Surrogate-model predictions

CuI(10-10) (P6$_{3}$mc) on Ag$_{2}$GeS$_{3}$(100) (Cmc2$_{1}$) | ML-predicted r2SCAN+rVV10 | work of separation: 0.32 J/m²
PdAs$_{2}$(100) (Pa-3) on TaN(10-10) (P-6m2) | ML-predicted r2SCAN+rVV10 | work of separation: 0.98 J/m²
I-4 Ni3P(110) on Fm-3m LaSb(100) | ML-predicted r2SCAN+rVV10 | work of separation: 1.71 J/m²
Fm-3m LiBr(110) on I-42d AgAlS2(101) | ML-predicted r2SCAN+rVV10 | work of separation: 0.41 J/m²
CaWO$_{4}$(112) with an Au(111) overlayer | ML-predicted r2SCAN+rVV10 (remark: this method failed a lab check: a work of adhesion's change between two substrates) | work of separation: 0.49 J/m²
WO$_{3}$(−101) with a Fe(110) overlayer | ML-predicted r2SCAN+rVV10 (remark: this method failed a lab check: a work of adhesion's change between two substrates) | work of separation: 1.31 J/m²
YB$_{4}$(110) (P4/mbm) on CuAl(10-1) (C2/m) | ML-predicted r2SCAN+rVV10 | work of separation: 3.5 J/m²
Ni$_{3}$C(10-14) (R-3c) on InOF(011) (Fddd) | ML-predicted r2SCAN+rVV10 (remark: this method failed a lab check: work of separation) | work of separation: 1.75 J/m²
CdCN$_{2}$(01-12) (R-3m) on Sr$_{2}$ZnN$_{2}$(001) (I4/mmm) | ML-predicted r2SCAN+rVV10 | work of separation: 0.67 J/m²
I-42d CuInTe2(001) on F-43m TbNiSb(100) | ML-predicted r2SCAN+rVV10 | work of separation: 1.58 J/m²
Nb$_{4}$N$_{5}$(001) (I4/m) on Mo$_{5}$Si$_{3}$(100) (I4/mcm) | ML-predicted r2SCAN+rVV10 | work of separation: 3 J/m²
I4/mcm Mo5Ge3(101) on Pnna SnWO4(010) | ML-predicted r2SCAN+rVV10 (remark: this method failed a lab check: work of separation) | work of separation: 1.63 J/m²
P-4m2 Ga2AsP(112) [zincblende (110)] on R-3c LaAlO3(01-12) | ML-predicted r2SCAN+rVV10 | work of separation: 1.33 J/m²
Zr(10-11) (P6$_{3}$/mmc) on TaO$_{2}$(100) (P4$_{2}$/mnm) | ML-predicted r2SCAN+rVV10 | work of separation: 2.69 J/m²
Nb$_{2}$AlC(0001) (P6$_{3}$/mmc) on CuGaS$_{2}$(101) (I-42d) | ML-predicted r2SCAN+rVV10 (remark: this method failed a lab check: work of separation) | work of separation: 2.99 J/m²
Ta(100) (Im-3m) on ScPt$_{3}$(100) (Pm-3m) | ML-predicted r2SCAN+rVV10 | work of separation: 5.18 J/m²
tungsten carbide-structured TaN(10−10) with an Ir(111) overlayer | ML-predicted r2SCAN+rVV10 (remark: this method has passed no lab check, and failed one on pairs that react) | work of separation: 2.67 J/m²
P63/mcm Nb5N6(10-12) on Pnma ZrGe(010) | ML-predicted r2SCAN+rVV10 | work of separation: 2.9 J/m²
I4/mmm In(101) on Fm-3m LiI(100) | ML-predicted r2SCAN+rVV10 (remark: this method failed a lab check: work of separation) | work of separation: 0.3 J/m²
ScAl$_{3}$(111) (Pm-3m) on Ba$_{3}$P$_{2}$O$_{8}$(0001) (R-3m) | ML-predicted r2SCAN+rVV10 (remark: this method failed a lab check: work of separation) | work of separation: 0.58 J/m²
W(111) (Pm-3n) on Nb$_{3}$Si$_{2}$(110) (P4/mbm) | ML-predicted r2SCAN+rVV10 | work of separation: 5.55 J/m²
V$_{3}$Sn(110) (Pm-3n) on Cu$_{2}$O(110) (Pn-3m) | ML-predicted r2SCAN+rVV10 (remark: this method failed a lab check: work of separation) | work of separation: 4.31 J/m²
P63/mmc Ti3SiC2(0001) on P-6m2 WC(10-11) | ML-predicted r2SCAN+rVV10 | work of separation: 4.97 J/m²
PtTe$_{2}$(0001) (P-3m1) on In$_{2}$Se$_{3}$(10-10) (P6$_{1}$) | ML-predicted r2SCAN+rVV10 (remark: this method failed a lab check: work of separation) | work of separation: 0.27 J/m²